These calculated values have been blurred a little, so none is exact.

Approximate HSE06 hybrid DFT change in the band discontinuities (GaAs minus germanium) for GaAs on Ge(001) with Si incorporated on Ge sites at the interface (1.55×10¹⁴ cm⁻²): about -0.03 eV.
When Hf migration by the interstitial mechanism in Sc2O3 (Ia-3, bixbyite, charge +4) (remark: In r2SCAN another form that isn't compact lies up to 0.1 eV below the one that the barrier counts from) is treated with approximate r2SCAN meta-GGA, the three-dimensional migration energy is about 2.6 eV.
We report the approximate r2SCAN meta-GGA three-dimensional migration energy for gallium diffusing interstitially in Al2O3 (R-3c, corundum, charge state +3) as about 2.4 eV.
Modelling nickel diffusing interstitially in HfO2 (Pca2_1, polar orthorhombic, charge state +2, unpaired electrons: 2) with approximate r2SCAN meta-GGA, one finds that the migration energy along [0 0 1] is about 1.77 eV.
Turning to the Si0.75Ge0.25/Si(110) heterojunction with C on an interfacial Ge or Si site (1.19×10¹⁴ cm⁻²) (remark: the alloy is an ordered stand-in), the approximate HSE06 hybrid DFT partition energy in Si0.75Ge0.25 relative to Si amounts to about -0.08 eV.
For a system consisting of a pair made of an oxygen atom occupying a nitrogen lattice site and a silicon atom occupying a gallium lattice site in wurtzite GaN, the approximate HSE06 hybrid DFT pairing energy (neutral defects, positive means attraction) is -0.52 eV.
Approximate HSE06 hybrid DFT puts the trap level Et − Ev (0/−1) for Mg on Si's site next to interstitial F in α-quartz SiO2 (P3221) (remark: Mg_Si–F_i(0) can rearrange into a lower defect; Mg_Si–F_i(-1) can rearrange into a lower defect; Mg_Si–F_i can rearrange into a lower defect) at 1.7 eV.
For a pair made of a strontium atom occupying a lanthanum lattice site and an yttrium atom occupying a lanthanum lattice site in hexagonal La2O3 (P-3m1), the approximate HSE06 hybrid DFT pairing energy (neutral defects, positive means attraction) is about 0.9 eV.
With the approximate r2SCAN+rVV10 functional, the ideal work of separation (unrelaxed) for the Nb2CS2/1L WS2 contact works out to about 0.36 J/m².
In the case of a ZrW2 contact on GaN (000-1) (remark: this method failed its lab check), the Schottky barrier Φp from approximate r2SCAN with HSE06 band edges is about 2.2 eV.
